Machine-learning estimates, not calculations

With ML-estimated HSE06, we obtain for interstitial Be next to interstitial Ga in wurtzite GaN (P63mc) a binding energy of the complex for Be_i^•• + Ga_i^••• → (Be_i-Ga_i)^••••• (energy cost of separating the pair) of -2.05 eV.

With estimated HSE06, we obtain for Ge interstitial migration in zinc-blende aluminum arsenide (F-43m) (q = 0) a migration barrier of 1.01 eV.

Calculations on an O–Be defect pair (O_Si–Be_Si) in 4H-silicon carbide (P63mc) with ML-predicted HSE06 (remark: shallow levels aren't counted) yield a (+/0) thermodynamic transition level above the valence band edge of 0.28 eV.

With estimated HSE06, we obtain for Mg on Ti's site next to P on Ti's site in rutile TiO2 (P42/mnm) (remark: shallow levels aren't counted) a (+/-) thermodynamic transition level above the valence band edge of 0.51 eV.

Calculations on a Ga–Al defect pair (Ga_N–Al_Si) in beta-silicon nitride with ML-HSE06 (remark: shallow levels aren't counted) yield a (-/2-) thermodynamic transition level above the valence band edge of 4.6 eV.

Calculations on a P–Ga defect pair (P_In–Ga_P) in zinc-blende indium phosphide with ML-HSE06 yield a binding energy of the complex for Fermi level at the valence band maximum (energy cost of separating the pair) of 0.54 eV.

With ML-HSE06, we obtain for a Si–P defect pair (Si_Zn–P_Zn) in cubic zinc selenide a binding energy of the complex for P_Zn′ + Si_Zn^•• → (P_Zn-Si_Zn)^• (energy cost of separating the pair) of 1.11 eV.

Calculations on a S–N defect pair (S_O–N_O) in c-indium oxide with ML-HSE06 yield a binding energy of the complex for N_O^• + S_O^× → (N_O-S_O)^• (energy cost of separating the pair) of 1.64 eV.